Learned estimates of DFT results for known or invented materials (not first-principles results).

ML-r2SCAN run on a-HfO2/largely disordered ScPt interface, interfacial oxygen 7 nm⁻² (remark: a learned potential made the glass) finished: ideal work of separation with unrelaxed surfaces = 4.00 J/m^2
ML-r2SCAN run on a-Al2O3/MoRu interface (remark: a learned potential made the glass) finished: ideal work of separation with unrelaxed surfaces = 2.08 J/m^2
ML-r2SCAN run on a-Al2O3/largely disordered AuHf interface, interfacial oxygen 4.5 nm⁻² (remark: a learned potential made the glass) finished: ideal work of separation with unrelaxed surfaces = 3.51 J/m^2
ML-r2SCAN run on Ba3Ir on amorphous HfO2 (remark: a learned potential made the glass) finished: ideal work of separation with unrelaxed surfaces = 2.22 J/m^2
ML-r2SCAN run on a-HfSiO4/largely disordered IrSr interface (remark: a learned potential made the glass) finished: ideal work of separation with unrelaxed surfaces = 2.73 J/m^2
ML-r2SCAN run on a-Al2O3/Ti3Ca interface (remark: a learned potential made the glass) finished: ideal work of separation with unrelaxed surfaces = 2.90 J/m^2
ML-r2SCAN run on a-HfSiO4/crystalline In3Mg interface (remark: a learned potential made the glass) finished: ideal work of separation with unrelaxed surfaces = 0.76 J/m^2
ML-r2SCAN run on a-ZrO2/BaCo interface, interfacial oxygen 4.5 nm⁻² (remark: a learned potential made the glass) finished: ideal work of separation with unrelaxed surfaces = 2.72 J/m^2